| compound | space group | case | theory | DFT-RPBE adsorption energy E_ads of C [eV] |
|---|---|---|---|---|
| Sb11W5 | Pm-3m | (110) surface | ML-RPBE | 2.53 |